Rough figures, taken from calculations and perturbed at random

Calculations on the (Be_Al–Zr_Al) defect complex in aluminium nitride (AlN) with approximate HSE06 yield a pairing energy (isolated defects minus complex) for Be_Al^0 + Zr_Al^+ ⇌ (Be_Al-Zr_Al)^+ of -0.22 eV.
Calculations on the (Ag_Si–H_i) defect complex in elemental silicon (Si) with approximate HSE06 yield a pairing energy (isolated defects minus complex) for Ag_Si^- + H_i^+ ⇌ (Ag_Si-H_i)^0 of 1.02 eV.